Machine-learning estimates, not calculations

A complex of Al on the Hf site and Se at an O site in polar orthorhombic HfO2 was studied in estimated HSE06, where its binding energy (positive if they attract) (Fermi level at mid-gap) equals 1.09 eV.
An interstitial Cu atom in the first coordination shell of a single Si interstitial in diamond cubic Si [Fd-3m] was studied in ML-estimated HSE06, where its association energy for Cu_i(+1) + Si_i(+1) → Cu_i–Si_i(+2) equals 0.35 eV.
Tungsten replacing a lanthanum atom beside phosphorus substituting for lanthanum in hexagonal La2O3 [P-3m1] was studied in surrogate HSE06, where its binding energy of the complex formed via P_La(-2) + W_La(-1) → P_La–W_La(-3) equals 1.29 eV.
Within ML-HSE06, a complex of interstitial copper and an extra, interstitial hydrogen atom in zinc-blende GaAs [F-43m] is found to have a binding energy of the complex formed via Cu_i(+1) + H_i(+1) → Cu_i–H_i(+2) of -0.12 eV.
Within ML-HSE06, the Sn-on-Al substitution directly beside Ca substituting for Al in θ-Al2O3 [C2/m] is found to have a pair binding energy for a Fermi level at mid-gap of 0.57 eV.
The nearest-neighbour pair of F at an interstitial site and substitutional Sb on the C site in 3C-SiC [F-43m] was studied in ML-estimated HSE06, where its binding energy in the neutral charge state equals 3.1 eV.
Within ML-predicted HSE06, the first-neighbour pair formed by H at an interstitial site and Cd at a site normally held by Zn in crystalline InGaZnO4, with Ga and Zn ordered in rows is found to have an energy lowering upon pairing, Cd_Zn(0) + H_i(+1) → Cd_Zn–H_i(+1) of 0.12 eV.
A single Na interstitial with interstitial Be as its nearest neighbour in wurtzite GaN was studied in ML-HSE06, where its charge-neutral pair binding energy equals -0.13 eV.
A H_i interstitial beside substitutional Re on the Zr sublattice in Hf0.5Zr0.5O2 in hafnia's polar orthorhombic form, with Hf and Zr in alternate (001) planes was studied in estimated HSE06, where its reaction energy gain for Re_Zr(-2) + H_i(-1) → Re_Zr–H_i(-3) equals 0.18 eV.
Within estimated HSE06, substitutional Ni on the Ga site as a nearest neighbour of the N_O substitutional defect in β-Ga2O3 is found to have an energy released by the reaction N_O(+1) + Ni_Ga(0) → N_O–Ni_Ga(+1) of 1.07 eV.
The nearest-neighbour pair of a single Hf atom replacing Al and the H interstitial in zinc-blende AlAs was studied in estimated HSE06, where its E_B (neutral) equals 2.37 eV.
A vacancy left by a missing Si atom and the B_Si substitutional defect side by side in α-quartz SiO2 was studied in surrogate HSE06, where its equilibrium binding energy at the valence band's top equals 2.02 eV.
Within ML-predicted HSE06, Ca on Ge's site next to interstitial Cu in rutile GeO2 is found to have an energy released by the reaction Ca_Ge(-2) + Cu_i(+1) → Ca_Ge–Cu_i(-1) of 1.25 eV.